Surrogate-model predictions

When substitutional Mg on the Si site paired with a Be interstitial defect in 4H-carborundum is calculated with ML-estimated HSE06, the pair binding energy ((Mg_Si–Be_i)^• formed from Mg_Si′ + Be_i^••, positive means attraction) is 2.32 eV.

We ran estimated HSE06 on a vacancy of O next to interstitial vanadium (V, which isn't a vacancy) in HfO2 (Pca21) and found that its pair binding energy ((Va_O–vanadium_i)^•••• formed from Va_O^•• + vanadium_i^••, positive means attraction) is -0.28 eV.